| Crystal | Space group | Functional | Remark | Result |
|---|---|---|---|---|
| GaN–a-Sm0.6Al0.4O1.5 interface | - | ML-r2SCAN with hybrid band edges | a learned potential made the glass; this method failed a lab check; 4f levels left out | conduction band step from GaN to Sm0.6Al0.4O1.5 1.75 eV |
| YTa4V9Cu4Si2 | Cmmm | ML-r2SCAN | - | plasma energy ħω_p 2.39 eV |
| monoclinic ZrMo2O8(20-1) on a tetragonal NbBO4(110) substrate, coincidence cell 2 | - | ML-r2SCAN+rVV10 | this method failed a lab check | ideal work of separation (W_sep) 0.96 J/m^2 |
| YAgCd2Te4(11-20) surface | R3m | ML-r2SCAN+rVV10 | - | VBM depth below vacuum 5.36 eV |